Machine-learning estimates, not calculations

monoclinic HfO2, Ag_Hf-Li_Hf pair by ML-estimated HSE06 (remark: shallow levels aren't counted) => ε(-1/-2) referenced to the valence band edge 1.25 eV